ML estimates for materials that may not exist

We ran ML-r2SCAN+rVV10 with HSE06 band edges on monoclinic Pd7Se2 (001) on top of orthorhombic PtF4 (010) (remark: this method failed a lab check) and found that its hole injection barrier is 2.2 eV.

When fcc Cu (110) on top of rock-salt SrPo (100) is calculated with ML-r2SCAN+rVV10 with HSE06 band edges (remark: this method failed a lab check), the hole injection barrier is 1.0 eV.